Machine-learning estimates, not calculations

Within ML-estimated r2SCAN+rVV10, Im-3m W(111) on Fm-3m TiC(100) is found to have a work of separation of 3.4 J/m².
Within ML-estimated r2SCAN+rVV10, a ZrB₂ (112̄0)/PrAlO₃ (011̄2) junction (remark: this method failed a lab check: work of separation) is found to have a work of separation of 2.1 J/m².
an AuSn₄ (010)/Nb₂GaC (0001) junction was studied in ML-estimated r2SCAN+rVV10, where its work of separation equals 3.3 J/m².
a HfSiS (001)/BaO (100) junction was studied in ML-estimated r2SCAN+rVV10 (remark: this method failed a lab check: work of separation), where its work of separation equals 0.4 J/m².
Within ML-estimated r2SCAN+rVV10, a Ti₂O (0001)/CuBSe₂ (101) junction (remark: this method failed a lab check: work of separation) is found to have a work of separation of 3 J/m².
Within ML-estimated r2SCAN+rVV10, an Y₂C₃ (110)/ZnSnAs₂ (110) junction (remark: this method failed a lab check: work of separation) is found to have a work of separation of 2.1 J/m².
Within ML-estimated r2SCAN+rVV10, a LaNi₂ (111)/ZnTe (111)A junction (remark: this method failed a lab check: work of separation) is found to have a work of separation of 1.7 J/m².
CuZn(110) on MoC(10−11) (tungsten carbide structure) was studied in ML-estimated r2SCAN+rVV10 (remark: this method has passed no lab check, and failed one on pairs that react), where its work of separation equals 2.9 J/m².
Within ML-estimated r2SCAN+rVV10, I-4 Ni3P(110) on Fm-3m ScSb(100) is found to have a work of separation of 1.9 J/m².
Within ML-estimated r2SCAN+rVV10, a MoB (001)/ScPdSb (100) junction (remark: this method failed a lab check: work of separation) is found to have a work of separation of 2.2 J/m².
Within ML-estimated r2SCAN+rVV10, P6/mmm NbB2(0001) on I41md NbAs(101) is found to have a work of separation of 4.2 J/m².
a TaMoN (001)/ThP (100) junction was studied in ML-estimated r2SCAN+rVV10, where its work of separation equals 1.3 J/m².
Within ML-estimated r2SCAN+rVV10, a CaSc₂O₄ (001)/HgI₂ (001) junction is found to have a work of separation of 0.4 J/m².
Within ML-estimated r2SCAN+rVV10, a Nb₄N₅ (001)/Th (100) junction is found to have a work of separation of 3.1 J/m².
Within ML-estimated r2SCAN+rVV10, P63/mmc LiO(0001) on Pnma YFeO3(110) is found to have a work of separation of 1.6 J/m².
P63/mmc ZrNi3(10-10) on P-3m1 Ba5Ta4O15(0001) was studied in ML-estimated r2SCAN+rVV10 (remark: this method failed a lab check: work of separation), where its work of separation equals 1.5 J/m².